Predictions of a model fitted to DFT for real and hypothetical materials:

Ir(111)/Ti-ended 211 MAX-structured Ti<sub>2</sub>SC(0001) stack by ML-r2SCAN+rVV10 → separation between the metal and substrate slabs 2.25 angstrom
AlH<sub>5</sub>N<sub>2</sub>OS (space group Pnma) by ML-r2SCAN+rVV10 → density-of-states mass of conduction electrons 0.64 m₀